Estimates, from a fitted model

Columns: ML-estimated optical dielectric constant; ML-estimated band gap E_g [electron volts]; ML-estimated Young's modulus [GPa]; ML-estimated Debye characteristic temperature [K]; ML-estimated rigidity [GPa]
Ce2Li3S11SiTl3: 5.5 2.19 42 217 16.2
NaGaSe2: 5.4 2.93 37 207 14.1
La2NbCrO7: 4.89 2.46 200 465 82
Nb2O11W3: 7.1 0.87 260 485 101
Ba2AsClO7: 2.80 5.56 53 273 20.6
FeI3: 6.0 2.65 20 120 7.8
MgSiSb2: 10.4 1.36 57 245 21.9
Eu2.85Mn0.15Bi4S9: 10.0 1.09 59 208 23.8
ZrCdSe3: 8.8 1.27 54 206 20.8
CaMg2P2: 7.1 2.15 100 470 43.1
In6Te3Os2Se4S12: 7.9 1.46 39 188 15.8
Ca3ErLaS6: 5.5 2.84 80 309 32.7
Cs4Ce2In3Cl21: 2.90 2.81 17 142 6.3
SN2: 3.44 4.19 14 209 5.6
Ba2NiF6: 2.32 5.20 80 322 33.0
AsO (R3m): 4.32 3.34 26 215 10.8
Ca1.64Mg2.36O2.6: 4.64 2.59 130 588 53
Rb2ReBr6: 3.73 2.01 18 124 7.1
Mn1.25Fe0.75SiO4: 3.36 3.61 130 518 52
Ce2Mg3As4: 9.7 0.82 90 286 35.6
LiHoO2: 3.35 6.10 140 423 57
Sr2Mg2Fe12O22: 4.83 1.98 150 502 57
Rb4Ni3Br9Cl: 3.17 2.44 22 152 8.4
Pr1.88Yb0.12O3: 4.21 4.36 140 359 51